Compound  Functional  Remark  Result
In0.3125Ga0.6875As0.75Sb0.25/CdS0.9375Te0.0625 on InP(001)  ML-HSE06 + spin-orbit coupling  this method failed a lab check  barrier height for holes going from In0.3125Ga0.6875As0.75Sb0.25 to CdS0.9375Te0.0625 1.34 eV
junction between HgMgSe (Hg content 68.75%) and InGaSb (In content 6.25%), (110) orientation, at the in-plane lattice constant of GaSb  ML-HSE06 + spin-orbit coupling  this method failed a lab check  barrier height for holes going from Hg0.6875Mg0.3125Se to In0.0625Ga0.9375Sb -1.14 eV
Zn0.125Cd0.8125Mg0.0625Se/InP on InP(001)  ML-HSE06 + spin-orbit coupling  this method failed a lab check  barrier height for holes going from Zn0.125Cd0.8125Mg0.0625Se to InP -0.33 eV
Al0.6875Ga0.3125As0.5P0.5/CdS on GaSb(001)  ML-HSE06 + spin-orbit coupling  this method failed a lab check  barrier height for holes going from Al0.6875Ga0.3125As0.5P0.5 to CdS 1.10 eV
InAs0.5P0.5/In0.5625Ga0.4375As on AlP(001)  ML-HSE06 + spin-orbit coupling  this method failed a lab check  barrier height for holes going from InAs0.5P0.5 to In0.5625Ga0.4375As -0.15 eV
Hg0.5Mg0.5Te/Hg0.4375Cd0.5625Te on CdSe0.5Te0.5(001)  ML-HSE06 + spin-orbit coupling  this method failed a lab check  barrier height for holes going from Hg0.5Mg0.5Te to Hg0.4375Cd0.5625Te -0.31 eV
junction between Si and SiGe (Ge content 3.125%), (001) orientation, at the in-plane lattice constant of Si0.75Ge0.25  ML-HSE06 + spin-orbit coupling  this method failed a lab check  barrier height for holes going from Si to Si0.96875Ge0.03125 -0.02 eV
InP/ZnSe0.8125Te0.1875 on InP(001)  ML-HSE06 + spin-orbit coupling  this method failed a lab check  barrier height for holes going from InP to ZnSe0.8125Te0.1875 0.05 eV
junction between In0.25Al0.75As0.75Sb0.25 and InAlAs (In content 25%), (001) orientation, at the in-plane lattice constant of GaSb  ML-HSE06 + spin-orbit coupling  this method failed a lab check  barrier height for holes going from In0.25Al0.75As0.75Sb0.25 to In0.25Al0.75As 0.15 eV
junction between In0.375Ga0.625As0.625P0.375 and In0.0625Al0.3125Ga0.625As0.875P0.125, (110) orientation, at the in-plane lattice constant of InP  ML-HSE06 + spin-orbit coupling  this method failed a lab check  barrier height for holes going from In0.375Ga0.625As0.625P0.375 to In0.0625Al0.3125Ga0.625As0.875P0.125 0.01 eV
junction between InGaAs (In content 6.25%) and GaAs, (001) orientation, at the in-plane lattice constant of AlAs  ML-HSE06 + spin-orbit coupling  this method failed a lab check  barrier height for holes going from In0.0625Ga0.9375As to GaAs 0.02 eV
In0.5625Ga0.4375As0.5625Sb0.4375/Al0.625Ga0.375Sb on GaSb(001)  ML-HSE06 + spin-orbit coupling  this method failed a lab check  barrier height for holes going from In0.5625Ga0.4375As0.5625Sb0.4375 to Al0.625Ga0.375Sb 0.00 eV
junction between Al0.3125Ga0.6875As0.875P0.125 and ZnS0.6875Se0.0625Te0.25, (001) orientation, at the in-plane lattice constant of GaAs  ML-HSE06 + spin-orbit coupling  this method failed a lab check  barrier height for holes going from Al0.3125Ga0.6875As0.875P0.125 to ZnS0.6875Se0.0625Te0.25 0.50 eV
junction between InAlSb (In content 50%) and In0.0625Al0.625Ga0.3125Sb, (001) orientation, at the in-plane lattice constant of In0.5Ga0.5Sb  ML-HSE06 + spin-orbit coupling  this method failed a lab check  barrier height for holes going from In0.5Al0.5Sb to In0.0625Al0.625Ga0.3125Sb -0.04 eV
junction between AlP and Al0.75Ga0.25As0.75P0.25, (001) orientation, at the in-plane lattice constant of Si0.25Ge0.75  ML-HSE06 + spin-orbit coupling  this method failed a lab check  barrier height for holes going from AlP to Al0.75Ga0.25As0.75P0.25 -0.42 eV
junction between AlAs and In0.6875Al0.3125As0.75Sb0.25, (001) orientation, at the in-plane lattice constant of InAs  ML-HSE06 + spin-orbit coupling  this method failed a lab check  barrier height for holes going from AlAs to In0.6875Al0.3125As0.75Sb0.25 -0.30 eV